In₀.₆₂₅Ga₀.₃₇₅As₀.₈₁₂₅P₀.₁₈₇₅–indium arsenide heterointerface on a (001) InP substrate
functional: ML-HSE06 with spin–orbit coupling
remark: this method failed a lab check
conduction band offset of the second layer with respect to the first layer: -0.19 eV

GaAs0.625P0.375/Al0.75Ga0.25As on GaAs(001)
functional: ML-HSE06 with spin–orbit coupling
remark: this method failed a lab check
conduction band offset of the second layer with respect to the first layer: 0.01 eV

In₀.₈₁₂₅Al₀.₁₈₇₅As₀.₆₂₅P₀.₃₇₅–In₀.₃₁₂₅Al₀.₃₇₅Ga₀.₃₁₂₅As heterointerface on a (001) InAs substrate
functional: ML-HSE06 with spin–orbit coupling
remark: this method failed a lab check
conduction band offset of the second layer with respect to the first layer: 0.09 eV

gallium arsenide–InₓAl₁₋ₓAs (x = 0.3125) heterointerface on a (001) In₀.₀₅Ga₀.₉₅As substrate
functional: ML-HSE06 with spin–orbit coupling
remark: this method failed a lab check
conduction band offset of the second layer with respect to the first layer: 0.27 eV

aluminum antimonide–In₀.₈₇₅Ga₀.₁₂₅As₀.₈₁₂₅Sb₀.₁₈₇₅ heterointerface on a (001) In₀.₁₈₇₅Al₀.₈₁₂₅Sb substrate
functional: ML-HSE06 with spin–orbit coupling
remark: this method failed a lab check
conduction band offset of the second layer with respect to the first layer: -1.42 eV

InAs₁₋ₓPₓ (x = 0.8125)–Si₁₋ₓGeₓ (x = 0.9375) heterointerface on a (110) GaAs substrate
functional: ML-HSE06 with spin–orbit coupling
remark: this method failed a lab check
conduction band offset of the second layer with respect to the first layer: 0.12 eV

Si0.03125Ge0.96875/In0.4375Ga0.5625As0.875P0.125 on Si(001)
functional: ML-HSE06 with spin–orbit coupling
remark: this method failed a lab check
conduction band offset of the second layer with respect to the first layer: -0.23 eV

InAs₁₋ₓSbₓ (x = 0.125)–HgₓMg₁₋ₓSe (x = 0.3125) heterointerface on a (001) GaSb substrate
functional: ML-HSE06 with spin–orbit coupling
remark: this method failed a lab check
conduction band offset of the second layer with respect to the first layer: 0.57 eV

indium arsenide–InₓAl₁₋ₓSb (x = 0.5) heterointerface on a (001) In₀.₃₇₅Ga₀.₆₂₅As substrate
functional: ML-HSE06 with spin–orbit coupling
remark: this method failed a lab check
conduction band offset of the second layer with respect to the first layer: 0.90 eV

GaP0.375Sb0.625/Al0.375Ga0.625P on GaAs0.625Sb0.375(001)
functional: ML-HSE06 with spin–orbit coupling
remark: this method failed a lab check
conduction band offset of the second layer with respect to the first layer: -0.39 eV

MgS0.75Te0.25/AlAs0.75P0.25 on Si0.25Ge0.75(001)
functional: ML-HSE06 with spin–orbit coupling
remark: this method failed a lab check
conduction band offset of the second layer with respect to the first layer: -0.32 eV

gallium arsenide–InₓAl₁₋ₓAs (x = 0.0625) heterointerface on a (110) Cd₀.₆₂₅Mg₀.₃₇₅S substrate
functional: ML-HSE06 with spin–orbit coupling
remark: this method failed a lab check
conduction band offset of the second layer with respect to the first layer: 0.52 eV